Estimated by a model fitted to DFT

{"compound": "bixbyite In2O3", "space_group": "Ia-3", "system": "Ga on In's site next to interstitial Mn", "method": "ML-estimated HSE", "binding energy for Ga(In)^× + Mn(i)^•••• → (Ga(In)-Mn(i))^•••• (energy released on pairing) [eV]": 0.55}
{"compound": "zircon (ZrSiO4)", "system": "nitrogen atom occupying an oxygen lattice site paired with a gallium atom occupying a silicon lattice site", "method": "ML-predicted HSE", "remark": "shallow levels aren't counted", "charge-state transition level (-1/-2) referenced to the VBM [eV]": 3.29}
{"compound": "hexagonal La2O3", "system": "migration of the carbon interstitial, charge state 0", "method": "surrogate r²SCAN", "migration barrier [eV]": 1.55}
{"compound": "beta-Si3N4", "space_group": "P6_3/m", "system": "manganese interstitial paired with a missing nitrogen atom", "method": "estimated HSE", "binding energy for v(N)^× + Mn(i)^• → (v(N)-Mn(i))^• (energy released on pairing) [eV]": 2.94}